Values estimated by a neural network for known or invented materials (not first-principles results).

an ML model of a learned potential run on amorphous Si23.1Sr9.7Al4.1Mg3.6O47N12.5 finished: mass density ρm = 3.2 g cm⁻³
ML-DFT (r2SCAN) run on amorphous (Sc0.57La0.43)2O3 (remark: a learned potential made the glass) finished: dielectric constant κ (static) = 23
ML-DFT (r2SCAN) run on Ti3Rh (Cmmm) finished: bulk modulus B = 149 GPa
ML-r2SCAN+rVV10 run on Hf3Si2(110) (P4/mbm) covered by tungsten(110) (Im-3m) (remark: this method failed a lab check) finished: W_sep = 5.0 J/m^2